{"compound": "a-Hf₃₇.₈Ca₂.₈O₂₁.₄N₃₈", "method": "ML-r2SCAN+rVV10", "remark": "a learned potential made the glass", "density [g/cm³]": 9.70}
{"compound": "Ti2O(PO4)2", "space_group": "P-62m", "method": "ML-r2SCAN meta-GGA", "hole mass [m_e]": 3.3}
{"compound": "InAsSb (Sb fraction 0.125)/MgSTe (Te fraction 0.4375) interface grown on ZnTe(110)", "method": "ML-HSE06 with spin–orbit coupling", "remark": "this method failed a lab check", "hole barrier from the first layer into the second [eV]": 1.19}
{"compound": "tetragonal Lu₄Y₄GaAl₇O₂₄", "space_group": "I4₁/a, #88", "method": "ML-HSE06 hybrid DFT", "static permittivity": 16.8}
{"compound": "triclinic Mn₂Ga₅SbO₁₂", "space_group": "P1̄, #2", "system": "(100) surface plane", "method": "ML-r2SCAN+U", "ionization energy [eV]": 5.34}
{"compound": "monoclinic Cs₂Ba₂MnFeF₁₂", "space_group": "Cm, #8", "method": "ML-r2SCAN+U", "hole mass [m_e]": 19.0}
{"compound": "amorphous B58Ge42 oxide", "method": "ML-r2SCAN+rVV10", "remark": "a learned potential made the glass", "Young's modulus [GPa]": 32.6}
{"compound": "tetragonal lanthanum oxytelluride (La₂O₂Te)", "space_group": "I4/mmm, #139", "system": "La vacancy hopping, ion charge: 3, path: the easiest", "method": "ML-HSE06 on a learned potential's paths", "migration barrier [eV]": 2.44}
{"compound": "a-SiO₂/a-HfO₂ (oxide layer: 50% Ac + 50% Pr)", "method": "ML-r2SCAN meta-GGA", "remark": "a learned potential made the glass; this method failed a lab check; the HfO2 is largely crystalline", "threshold shift [V]": -0.619}
{"compound": "erbium arsenide contact on cadmium sulfide (0001)", "method": "ML-r2SCAN meta-GGA", "interface energy [J/m²]": -0.89}
{"compound": "a-Si-Ta-Mg-Al-O (cation ratio Si:Ta:Mg:Al = 41:21:21:17)", "method": "ML-r2SCAN+rVV10", "remark": "a learned potential made the glass", "formation energy [eV/atom]": -3.01}
{"compound": "rhombohedral CaPdF₆(011̄2)/monoclinic gallium oxide (100) heterointerface", "method": "ML-r2SCAN+rVV10 with HSE06 band edges", "valence offset (film less substrate) [eV]": -1.80}